Machine-learning estimates, not calculations

triclinic Mg2V2O7(001) covered by tetragonal Bi2O2Te(103) by ML-estimated r2SCAN+rVV10 => work of separation 0.7 J/m²
tetragonal BaNb4O6(001) covered by cubic YPt3(110) by ML-estimated r2SCAN+rVV10 => work of separation 1.9 J/m²